Approximate values from a learned model (not calculations):

| crystal | functional | valence-band offset (InPO4 minus SiC) [eV] |
|---|---|---|
| Cmcm InPO4(011) on 4H SiC(11-20) | ML-r2SCAN+rVV10 with HSE06 band edges | -1.9 |